Estimates for ideal, clean interfaces

the RuO2(100)/Y3TaO7(100) interface was studied in surrogate r2SCAN+rVV10 (remark: this method failed a lab check: work of separation), where its ideal work of separation (W_sep) equals 1.14 J m-2. the Nb3Te(110)/Cu6Sn5(001) interface was studied in surrogate r2SCAN+rVV10, where its ideal work of separation (W_sep) equals 3.86 J m-2. Within surrogate r2SCAN+rVV10, the Ag(111)/Li(111) interface is found to have an ideal work of separation (W_sep) of 1.64 J m-2. Within surrogate r2SCAN+rVV10, Fm-3m Au(100) on P42/ncm AuBr(001) (remark: this method failed a lab check: work of separation) is found to have an ideal work of separation (W_sep) of 0.46 J m-2. Within surrogate r2SCAN+rVV10, the Ac(111)/ScNi2(111) interface is found to have an ideal work of separation (W_sep) of 2.91 J m-2. the CoGe(110)/β-MoTe2(001) interface was studied in surrogate r2SCAN+rVV10, where its ideal work of separation (W_sep) equals 1.23 J m-2. the BeS(110)/Cu3TaTe4(110) interface was studied in surrogate r2SCAN+rVV10, where its ideal work of separation (W_sep) equals 0.48 J m-2. P21/m ZrTe3(001) on Pnma FeB(110) was studied in surrogate r2SCAN+rVV10, where its ideal work of separation (W_sep) equals 1.16 J m-2. Within surrogate r2SCAN+rVV10, Pm-3m BaSnO3(100) on P4/nmm PrOI(001) is found to have an ideal work of separation (W_sep) of 0.38 J m-2. Within surrogate r2SCAN+rVV10, the Li(110)/CoPt(100) interface is found to have an ideal work of separation (W_sep) of 3.65 J m-2. Within surrogate r2SCAN+rVV10, the Ir3Si(101)/MgPd(110) interface is found to have an ideal work of separation (W_sep) of 3.56 J m-2. Within surrogate r2SCAN+rVV10, Ce(001) on corundum-structured Ga2O3(0001) (remark: this method failed a lab check: a work of adhesion's change between two substrates) is found to have a separation work of 2.61 J m-2. the YB2(11-20)/Y2BiO2(001) interface was studied in surrogate r2SCAN+rVV10, where its ideal work of separation (W_sep) equals 2.29 J m-2. Within surrogate r2SCAN+rVV10, the K3AuO(110)/InSb(110) interface is found to have an ideal work of separation (W_sep) of 0.55 J m-2. Pm-3m ScRh3(100) on R-3m CdCl2(0001) was studied in surrogate r2SCAN+rVV10 (remark: this method failed a lab check: work of separation), where its ideal work of separation (W_sep) equals 0.6 J m-2. Within surrogate r2SCAN+rVV10, the RuB2(110)/K3Bi(10-10) interface (remark: this method failed a lab check: work of separation) is found to have an ideal work of separation (W_sep) of 0.85 J m-2. Within surrogate r2SCAN+rVV10, Pm-3m VIr3(110) on Pm-3m HfIr3(100) is found to have an ideal work of separation (W_sep) of 6.19 J m-2. Within surrogate r2SCAN+rVV10, P63/mmc Cd(0001) on Fd-3m ZnRh2O4(111) (remark: this method failed a lab check: work of separation) is found to have an ideal work of separation (W_sep) of 1.86 J m-2. Fe(110) on N-terminated MoN(11−20) was studied in surrogate r2SCAN+rVV10 (remark: this method has passed no lab check, and failed one on pairs that react), where its separation work equals 2.64 J m-2. the Cs2O(0001)/InAs(111)A interface was studied in surrogate r2SCAN+rVV10, where its ideal work of separation (W_sep) equals 0.38 J m-2. the YP(100)/Co2MnGe(100) interface was studied in surrogate r2SCAN+rVV10, where its ideal work of separation (W_sep) equals 3.19 J m-2. Pbam Y4C5(010) on F-43m BeS(110) was studied in surrogate r2SCAN+rVV10 (remark: this method failed a lab check: work of separation), where its ideal work of separation (W_sep) equals 1.36 J m-2. the MnPt(101)/Nb5Te4(110) interface was studied in surrogate r2SCAN+rVV10, where its ideal work of separation (W_sep) equals 1.59 J m-2. P63mc AlN(10-10) on I4/mmm SrO2(001) was studied in surrogate r2SCAN+rVV10, where its ideal work of separation (W_sep) equals 1.36 J m-2.